Estimates for ideal, clean interfaces

Task: estimate the estimated r2SCAN+rVV10 result for cubic GaN(110) covered by TiIr3(110) (remark: this method failed a lab check: work of separation).
Answer: work of separation 2.71 J/m²

Q: What does estimated r2SCAN+rVV10 give for NdMg2(110) covered by NiB(010)?
A: The work of separation is 2.71 J/m².

Q: What does estimated r2SCAN+rVV10 give for ZrN(100) covered by PtSi(101)?
A: The work of separation is 2.48 J/m².

Task: estimate the estimated r2SCAN+rVV10 result for Ti(0001) on Hf-ended SrHfO3(101) (orthorhombic perovskite structure) (remark: this method failed a lab check: a work of adhesion's change between two substrates).
Answer: work of separation 2.19 J/m²

Task: estimate the estimated r2SCAN+rVV10 result for ScB2(10-11) covered by Hf5Si3(10-10).
Answer: work of separation 3.82 J/m²

Q: What does estimated r2SCAN+rVV10 give for Rh(110) covered by Co2AlSi2(0001)?
A: The work of separation is 4.78 J/m².

Q: What does estimated r2SCAN+rVV10 give for Nb3Au(111) covered by Mo(111)?
A: The work of separation is 5.6 J/m².

Task: estimate the estimated r2SCAN+rVV10 result for P42/mnm TiO2(100) on P63/mmc SrCuAs(10-10).
Answer: work of separation 0.59 J/m²

Task: estimate the estimated r2SCAN+rVV10 result for Ti3Se4(10-10) covered by Pt2Ge(10-10).
Answer: work of separation 1.93 J/m²

Task: estimate the estimated r2SCAN+rVV10 result for Cs2HgO2(001) covered by cubic TaN(100) (remark: this method failed a lab check: work of separation).
Answer: work of separation 0.47 J/m²

Q: What does estimated r2SCAN+rVV10 give for AgInO2(11-20) covered by CoPt(100) (remark: this method failed a lab check: work of separation)?
A: The work of separation is 2.14 J/m².

Task: estimate the estimated r2SCAN+rVV10 result for I4/mmm Gd2BiO2(001) on C2/m TiO(20-1).
Answer: work of separation 2.46 J/m²

Task: estimate the estimated r2SCAN+rVV10 result for YOF(01-12) covered by YB2(10-10) (remark: this method failed a lab check: work of separation).
Answer: work of separation 2.23 J/m²

Q: What does estimated r2SCAN+rVV10 give for hexagonal BN(0001) covered by Be(0001) (remark: this method failed a lab check: work of separation)?
A: The work of separation is 0.4 J/m².

Task: estimate the estimated r2SCAN+rVV10 result for Ti8Se3(001) covered by Hf2Si(101).
Answer: work of separation 2.93 J/m²

Q: What does estimated r2SCAN+rVV10 give for Pmc21 ScAlN2(110) [wurtzite (10-10)] on Fm-3m KI(100)?
A: The work of separation is 0.78 J/m².